Rough figures, taken from calculations and perturbed at random.

Our approximate r²SCAN estimate of the segregation energy (from the interior of GaAs) for Ge in place of Al or Ga at the interface of Al0.25Ga0.75As on GaAs(001) (1.56×10¹⁴ per cm²) is -0.01 eV.
Estimated segregation energy (from the interior of Ge) for As in place of Ge or Si at the interface of Si0.5Ge0.5 on Ge(001) (0.78×10¹⁴ per cm²) (remark: the alloy is an ordered stand-in) (approximate r²SCAN): about -0.09 eV.
If you need the segregation energy (from the interior of GaN) for boron sitting on aluminum or gallium sites where the AlN layer meets the underlying GaN(0001) (0.71×10¹⁴ per cm²), approximate r²SCAN gives about -0.05 eV.
With exchange and correlation described by approximate r²SCAN, the segregation energy (from the interior of InP) for an interstitial fluorine atom at the interface of In0.5Ga0.5As grown on (001)-oriented InP (0.72×10¹⁴ per cm²) is about -0.2 eV.
According to approximate HSE, the segregation energy (from the interior of In0.25Ga0.75N) for an interstitial hydrogen atom at the interface of In0.25Ga0.75N grown on (0001)-oriented GaN (2.85×10¹⁴ per cm²) equals about 0.03 eV.
